Estimates from a network trained on simulations for materials that may not exist (not calculations)

At the ML-r2SCAN+rVV10 with HSE06 band edges level, monolayer BiOBr on Sn(100) (remark: this method failed a lab check) shows an electron injection barrier of -0.33 eV.